Machine-learning estimates, not calculations

surrogate r²SCAN+rVV10 predicts that B13C2(01-15) on AgScO2(0001) (remark: this method failed a lab check: work of separation) has an ideal work of separation of 2.05 J/m².
surrogate r²SCAN+rVV10 gives TaB2(10-12) on Fe3Al2Si3(001) (remark: this method failed a lab check: work of separation) an ideal work of separation of 4.42 J/m².
surrogate r²SCAN+rVV10 gives ScSb(100) on CaTe(100) (remark: this method failed a lab check: work of separation) an ideal work of separation of 0.36 J/m².
surrogate r²SCAN+rVV10 gives TaTe4(100) on HfGeO4(112) (remark: this method failed a lab check: work of separation) an ideal work of separation of 0.48 J/m².
surrogate r²SCAN+rVV10 gives ScSe(100) on La2BiO2(101) an ideal work of separation of 1.19 J/m².
surrogate r²SCAN+rVV10 gives MgAg(100) on BAs(100) (remark: this method failed a lab check: work of separation) an ideal work of separation of 1.97 J/m².
surrogate r²SCAN+rVV10 predicts that Gd2BiO2(001) on Ba3P4(010) (remark: this method failed a lab check: work of separation) has an ideal work of separation of 1.57 J/m².
surrogate r²SCAN+rVV10 predicts that V(100) on Xe(110) (remark: this method failed a lab check: work of separation) has an ideal work of separation of 0.21 J/m².